Predictions of a model fitted to DFT (not first-principles results):

formula  theory  remark  static dielectric constant
amorphous Al74Ba11Sr9Y6 oxynitride with 29% N  ML-r²SCAN  a learned potential made the glass  11.0
amorphous Te14Si3Ag83  ML-r²SCAN  a learned potential made the glass  19.7
melt-quenched amorphous (ZrO$_{2}$)$_{0.844}$(Ta$_{2}$O$_{5}$)$_{0.156}$  ML-r²SCAN  a learned potential made the glass  22.8
melt-quenched amorphous Ge$_{14}$Se$_{24}$S$_{62}$ (at.%)  ML-r²SCAN  a learned potential made the glass  5.64
melt-quenched amorphous (HfO$_{2}$)$_{0.49}$(GeO$_{2}$)$_{0.38}$(SrO)$_{0.13}$  ML-r²SCAN  a learned potential made the glass  13.1
melt-quenched amorphous (SiO$_{2}$)$_{0.56}$(TiO$_{2}$)$_{0.44}$  ML-r²SCAN  a learned potential made the glass  8.2
melt-quenched amorphous (TiO$_{2}$)$_{0.901}$(Ta$_{2}$O$_{5}$)$_{0.077}$(Nb$_{2}$O$_{5}$)$_{0.022}$  ML-r²SCAN  a learned potential made the glass  29.7
melt-quenched amorphous Se$_{95}$O$_{5}$ (at.%, density 2.261 g/cm³)  ML-r²SCAN  a learned potential made the glass  9.8
melt-quenched amorphous (HfO$_{2}$)$_{0.5}$(GeO$_{2}$)$_{0.38}$(SiO$_{2}$)$_{0.12}$  ML-r²SCAN  a learned potential made the glass  11.5
amorphous Sn71In20Zn9 oxide  ML-r²SCAN  a learned potential made the glass  15.0
amorphous In51Ga24Ta25 oxide  ML-r²SCAN  a learned potential made the glass  16.1
melt-quenched amorphous Si$_{65}$C$_{35}$ (density 2.618 g/cm³)  ML-r²SCAN  a learned potential made the glass  16.5
melt-quenched amorphous (SiO$_{2}$)$_{0.446}$(La$_{2}$O$_{3}$)$_{0.205}$(HfO$_{2}$)$_{0.349}$  ML-r²SCAN  a learned potential made the glass  14.5
melt-quenched amorphous (Ta$_{2}$O$_{5}$)$_{0.333}$(HfO$_{2}$)$_{0.28}$(ZnO)$_{0.253}$(SiO$_{2}$)$_{0.133}$  ML-r²SCAN  a learned potential made the glass  16.0
amorphous Y64W32La4 oxynitride with 35% N  ML-r²SCAN  a learned potential made the glass  19.6
melt-quenched amorphous (SiO$_{2}$)$_{0.726}$(Sc$_{2}$O$_{3}$)$_{0.274}$  ML-r²SCAN  a learned potential made the glass  8.6
amorphous Ni81Pb19 oxide  ML-r²SCAN  a learned potential made the glass  15.2
melt-quenched amorphous (TiO$_{2}$)$_{0.802}$(Ta$_{2}$O$_{5}$)$_{0.198}$  ML-r²SCAN  a learned potential made the glass  26.2
melt-quenched amorphous Si$_{0.75}$B$_{0.16}$Nb$_{0.09}$O$_{0.863}$N$_{0.735}$  ML-r²SCAN  a learned potential made the glass  6.73
amorphous As54Te46  ML-r²SCAN  a learned potential made the glass  24.0
amorphous Zn75Ga15Sn10 oxide  ML-r²SCAN  a learned potential made the glass  12.9
amorphous Sb26Ge22S52  ML-r²SCAN  a learned potential made the glass  16.3
melt-quenched amorphous Ge$_{56}$Si$_{23}$Se$_{21}$ (at.%)  ML-r²SCAN  a learned potential made the glass  17.8
amorphous Ge69Sb7Se14W10  ML-r²SCAN  a learned potential made the glass  23.9
melt-quenched amorphous (SiO$_{2}$)$_{0.693}$(P$_{2}$O$_{5}$)$_{0.157}$(Al$_{2}$O$_{3}$)$_{0.15}$  ML-r²SCAN  a learned potential made the glass  4.25
melt-quenched amorphous (HfO$_{2}$)$_{0.57}$(Nb$_{2}$O$_{5}$)$_{0.212}$(La$_{2}$O$_{3}$)$_{0.113}$(MgO)$_{0.106}$  ML-r²SCAN  a learned potential made the glass  20.9
melt-quenched amorphous (La$_{2}$O$_{3}$)$_{0.439}$(MgO)$_{0.345}$(HfO$_{2}$)$_{0.144}$(ZrO$_{2}$)$_{0.072}$  ML-r²SCAN  a learned potential made the glass  23.3
amorphous Si92Al8 oxynitride with 85% N  ML-r²SCAN  a learned potential made the glass  8.2
melt-quenched amorphous (HfO$_{2}$)$_{0.734}$(Ga$_{2}$O$_{3}$)$_{0.228}$(Nb$_{2}$O$_{5}$)$_{0.038}$  ML-r²SCAN  a learned potential made the glass  16.7
melt-quenched amorphous Hf$_{0.76}$Lu$_{0.16}$Nb$_{0.08}$O$_{1.001}$N$_{0.64}$  ML-r²SCAN  a learned potential made the glass  23.4
amorphous Ge26B6As61S7  ML-r²SCAN  a learned potential made the glass  17.7
melt-quenched amorphous In$_{22}$Ge$_{16}$Te$_{62}$ (at.%)  ML-r²SCAN  a learned potential made the glass  24.7